ML estimates for real and hypothetical materials (not calculations):

With ML-DFT-r2SCAN, we obtain for Hf₉Te₃N₁₀ (Pnma, no. 62) (300 K) an isotopically pure κph of 6.8 W m⁻¹ K⁻¹.